ML-r²SCAN predicts that HfTiCr6In9Ni3 (space group Amm2) has a modulus of elasticity in shear of 50 GPa.
ML-r²SCAN predicts that TiGeGa (space group P-62c) has an intrinsic resistivity at 300 K of 52 μΩ·cm.
ML-r²SCAN with HSE06's shift predicts that glassy Ta17.5Al7.9La7.6O67 (remark: a learned potential made the glass; this method failed a lab check) has an estimated Tauc bandgap Eg of 4.97 eV.
ML-r²SCAN with HSE06's shift predicts that glassy AsSeS (atomic ratio As:Se:S = 27:47:26) (remark: a learned potential made the glass; this method failed a lab check) has an estimated Tauc bandgap Eg of 1.70 eV.
ML-r²SCAN+rVV10 with HSE06 band edges predicts that orthorhombic SrZnO2(001) on a trigonal La2O3(0001) substrate has a hole barrier from SrZnO2 into La2O3 of 0.05 eV.
an ML model of the study of a defect (r²SCAN, against HSE06's band edges) gives N on O's site in Ba7SrTi8O24 (space group I4mm) (remark: further charges may be stable) an E_form (mid-gap Fermi level, growth conditions favoring the defect) of 1.89 eV.
ML-r²SCAN+U gives BaLiHfVO4 (space group P-1) an effective mass of holes of 3.03 m₀.
an ML model of a dielectric-dependent hybrid + SOC predicts that the PbSnO3–KNbO3 heterointerface on BaTiO3(001) (remark: this method failed a lab check) has a hole barrier from PbSnO3 into KNbO3 of 0.39 eV.
ML-r²SCAN+rVV10 predicts that the (001) surface of Li3BO3 (space group P21/c) has an ionization potential of 5.33 eV.
ML-r²SCAN predicts that a dilute Ba solute in Cu (space group Fm-3m) has a solution energy E_sol (elemental solute reference) of 4.31 eV.
ML-r²SCAN gives CaMgTi4 (space group F-43m) a formation energy per atom of 0.20 eV/atom.
ML-r²SCAN gives Cd3Zn on amorphous HfO2 (remark: a learned potential made the glass; this method failed a lab check) an eWF of 3.81 eV.
ML-r²SCAN gives the (1 1 0) surface plane of fcc palladium a WF of 4.89 eV.
ML-r²SCAN+rVV10 gives Li3LaNbS2Cl8 (space group C2) an effective mass of holes of 8.4 m₀.
ML-r²SCAN+rVV10 with HSE06 band edges gives a Cd(0001) contact to 1L-ZrNCl (remark: this method failed a lab check) an electron Schottky barrier of 0.12 eV.
ML-r²SCAN on a learned potential's paths gives U diffusion via vacancies in Ca2Ag2US6 (space group C2/m) (ion charge: 1, path: the easiest) a migration energy of 1.82 eV.
ML-r²SCAN, from the Fermi surface gives TaW6Mo5 (space group Immm) a mean plasma frequency of 6.67 eV.
ML-r²SCAN+rVV10 gives La(001) on ZrC(001) (rock salt structure) (remark: this method failed a lab check) an ideal work of separation of 2.00 J/m2.
ML-r²SCAN predicts that Ba5Bi2O10 (space group Cc) has an average electron effective mass of 0.75 m₀.
ML-r²SCAN gives the (0 3 1) surface plane of BaLaN4 (space group C2) a WF of 2.03 eV.
ML-r²SCAN+rVV10 with HSE06 band edges predicts that S vacancy in Ag2CdSiO3S (space group Cm) (remark: further charges may be stable) has a (0/-1) thermodynamic transition level above the valence band edge of 1.73 eV.
ML-r²SCAN+rVV10 predicts that Sc2TeSe2 (space group C2) has an estimated energy band gap of 0.71 eV.
ML-r²SCAN predicts that amorphous Te74Si26 oxide (remark: a learned potential made the glass) has a low-frequency dielectric constant of 15.9.
ML-r²SCAN+rVV10 with HSE06 band edges predicts that tetragonal MgF2(110) with a body-centered cubic Na(100) overlayer (remark: this method failed a lab check) has an electron Schottky barrier of 1.38 eV.